Neural-network predictions (not first-principles results).

At the ML-r2SCAN+rVV10 level, Rh(001) on SnO(001) (litharge type) (remark: this method failed a lab check) shows a work of separation (WoS) of 2.5 J m⁻².
According to ML-r2SCAN+rVV10, Cu3Au(111) on YF3(001) (β-YF3 type) (remark: this method failed a lab check) has a work of separation (WoS) of 0.6 J m⁻².
At the ML-r2SCAN+rVV10 level, Nb(110) on Ta-terminated TaN(0001) (tungsten carbide structure) (remark: this method failed a lab check) shows a work of separation (WoS) of 5.3 J m⁻².
According to ML-r2SCAN+rVV10, Sb(0001) on Zr-ended Zr2SnC(0001) (211 MAX structure) (remark: this method failed a lab check) has a work of separation (WoS) of 2.1 J m⁻².
According to ML-r2SCAN+rVV10, Tl(0001) on Y2SiO5(−111) (X2 oxyorthosilicate type) (remark: this method failed a lab check) has a work of separation (WoS) of 0.6 J m⁻².
According to ML-r2SCAN+rVV10, Zn(0001) on Ti-ended PbTiO3(100) (tetragonal perovskite structure) (remark: this method failed a lab check) has a work of separation (WoS) of 0.7 J m⁻².
According to ML-r2SCAN+rVV10, CuZn(110) on Na2O(110) (antifluorite type) (remark: this method failed a lab check) has a work of separation (WoS) of 1.1 J m⁻².
According to ML-r2SCAN+rVV10, Al3Sc(111) on YAlO3(010) (orthorhombic perovskite type) (remark: this method failed a lab check) has a work of separation (WoS) of 2.2 J m⁻².
According to ML-r2SCAN+rVV10, Pd(111) on B-terminated MoB2(0001) (rhombohedral MoB2 type) (remark: this method failed a lab check) has a work of separation (WoS) of 3.9 J m⁻².
According to ML-r2SCAN+rVV10, AgMg(110) on Pt-terminated PtCoO2(0001) (delafossite type) (remark: this method failed a lab check) has a work of separation (WoS) of 4.5 J m⁻².
At the ML-r2SCAN+rVV10 level, Ag(111) on YF3(001) (β-YF3 type) (remark: this method failed a lab check) shows a work of separation (WoS) of 0.5 J m⁻².
At the ML-r2SCAN+rVV10 level, CoAl(110) on PbO(001) (litharge type) (remark: this method failed a lab check) shows a work of separation (WoS) of 0.7 J m⁻².
At the ML-r2SCAN+rVV10 level, Ru(0001) on Ta-terminated TaB2(0001) (aluminium diboride type) (remark: this method failed a lab check) shows a work of separation (WoS) of 6.2 J m⁻².
At the ML-r2SCAN+rVV10 level, CuPd(110) on GaPO4(01−12) (berlinite type) (remark: this method failed a lab check) shows a work of separation (WoS) of 0.9 J m⁻².
According to ML-r2SCAN+rVV10, Ti(0001) on S-terminated Ti2SC(0001) (211 MAX type) (remark: this method failed a lab check) has a work of separation (WoS) of 4.0 J m⁻².
At the ML-r2SCAN+rVV10 level, Fe(110) on Sn-terminated CaSnO3(010) (orthorhombic perovskite type) (remark: this method failed a lab check) shows a work of separation (WoS) of 2.6 J m⁻².
At the ML-r2SCAN+rVV10 level, CuZn(110) on B-ended ZrB2(0001) (aluminium diboride structure) (remark: this method failed a lab check) shows a work of separation (WoS) of 3.8 J m⁻².
According to ML-r2SCAN+rVV10, TiN(001) on CaO(110) (rock salt type) (remark: this method failed a lab check) has a work of separation (WoS) of 1.3 J m⁻².
At the ML-r2SCAN+rVV10 level, Mo(110) on SrMoO3(110) (cubic perovskite type) (remark: this method failed a lab check) shows a work of separation (WoS) of 2.9 J m⁻².
According to ML-r2SCAN+rVV10, Nb(110) on ZnWO4(010) (wolframite type) (remark: this method failed a lab check) has a work of separation (WoS) of 2.1 J m⁻².
At the ML-r2SCAN+rVV10 level, AgMg(110) on Al2O3(100) (β-gallia structure) (remark: this method failed a lab check) shows a work of separation (WoS) of 0.5 J m⁻².
According to ML-r2SCAN+rVV10, Ni(001) on Si-terminated W5Si3(110) (W5Si3 type) (remark: this method failed a lab check) has a work of separation (WoS) of 4.3 J m⁻².
According to ML-r2SCAN+rVV10, Pt3Sn(111) on WO3(010) (monoclinic tungsten trioxide type) (remark: this method failed a lab check) has a work of separation (WoS) of 0.5 J m⁻².
At the ML-r2SCAN+rVV10 level, Ba(110) on SnO2(110) (rutile type) (remark: this method failed a lab check) shows a work of separation (WoS) of 2.6 J m⁻².